Machine-learning estimates, not calculations

ML-estimated hybrid DFT (HSE06) run on 4H-SiC in P63mc, Pd on C's site next to interstitial Fe finished: binding energy of the complex (Pd_C′ + Feᵢ• → (Pd_C-Feᵢ)×, > 0 is attractive) = 1.62 eV
surrogate hybrid DFT (HSE06) run on α-Al₂O₃ in No. 167, defect pair of substitutional tantalum on the aluminum site and substitutional hafnium on the aluminum site finished: binding energy of the complex (EF = Ev + Eg/2, > 0 is attractive) = -0.69 eV
surrogate hybrid DFT (HSE06) run on 2H-AlN, defect pair of lithium in an interstitial position and cobalt in an interstitial position finished: binding energy of the complex (Coᵢ•• + Liᵢ• → (Coᵢ-Liᵢ)•••, > 0 is attractive) = -0.93 eV
estimated hybrid DFT (HSE06) run on ferroelectric orthorhombic HfO₂, defect pair of a vacant oxygen site and substitutional lutetium on the hafnium site finished: binding energy of the complex (Lu_Hf′ + Va_O′′ → (Lu_Hf-Va_O)′′′, > 0 is attractive) = -0.13 eV